ML-DFT (r2SCAN) gives NbCa5N5 [No. 12] an ε_s of 27.3.

ML-DFT (r2SCAN) predicts that a-Si0.67Y0.33O1.404N0.288 (remark: a learned potential made the glass) has an E_form of -2.86 eV/atom.

ML-DFT (r2SCAN) gives UTh3La3Ca [No. 76] a bulk resistivity at room temperature of 80 μΩ cm.

ML-DFT (r2SCAN) gives CaNb(BF4)F6 [P21/c] a formation energy from the elements of -3.52 eV/atom.

ML-r2SCAN+U+rVV10 predicts that KTe2O2Cl7 [No. 15] has a formation energy from the elements of -1.01 eV/atom.

ML-DFT (r2SCAN) gives Ga2Ni4ScLa (0001) [No. 187] a work function Φ of 2.17 eV.

ML-r2SCAN+U predicts that Cu3NaKO4 [No. 11] has a bulk modulus K of 67 GPa.

ML-r2SCAN+rVV10 predicts that Np2BiTl3S6 [No. 12] has an effective mass (holes) of 5.8 m_e.